Estimates for ideal, clean interfaces

ML-estimated r2SCAN+rVV10 predicts that a cubic ScPt$_3$(110)/cubic MgPd(110) junction has a work of separation of 3.5 J/m².
ML-estimated r2SCAN+rVV10 gives P63/mmc Ti3SiC2(0001) on Pm-3m TbMg(111) a work of separation of 3.4 J/m².
ML-estimated r2SCAN+rVV10 gives an orthorhombic Mo$_2$C(101)/tetragonal CuGaTe$_2$(103) junction (remark: this method failed a lab check: work of separation) a work of separation of 2.58 J/m².
ML-estimated r2SCAN+rVV10 gives a MoSi2-type TaNi$_2$(001)/tetragonal ZnGeAs$_2$(110) junction (remark: this method failed a lab check: work of separation) a work of separation of 2.84 J/m².
ML-estimated r2SCAN+rVV10 gives a B2 TiRe(111)/rhombohedral KBrO$_3$(11$\bar{2}$0) junction (remark: this method failed a lab check: work of separation) a work of separation of 5.51 J/m².
ML-estimated r2SCAN+rVV10 gives a cubic Fe$_4$N(111)/α-Mg$_3$Sb$_2$(0001) junction (remark: this method failed a lab check: work of separation) a work of separation of 1.92 J/m².
ML-estimated r2SCAN+rVV10 predicts that a WC-type MoP(10$\bar{1}$0)/tetragonal NbTe$_4$(100) junction has a work of separation of 0.62 J/m².
ML-estimated r2SCAN+rVV10 predicts that Fd-3m YRh2(110) on Fd-3m LaNi2(100) has a work of separation of 3.25 J/m².
ML-estimated r2SCAN+rVV10 predicts that a cubic Fe(110)/tetragonal Cr$_5$B$_3$(101) junction has a work of separation of 5.41 J/m².
ML-estimated r2SCAN+rVV10 predicts that I41md NbAs(101) on Fd-3m C(110) (remark: this method failed a lab check: work of separation) has a work of separation of 4.1 J/m².
ML-estimated r2SCAN+rVV10 predicts that a cubic Yb(110)/hexagonal NbSi$_2$(10$\bar{1}$0) junction has a work of separation of 2.47 J/m².
ML-estimated r2SCAN+rVV10 gives a B2 YAg(111)/hexagonal YCu$_5$(0001) junction a work of separation of 3.09 J/m².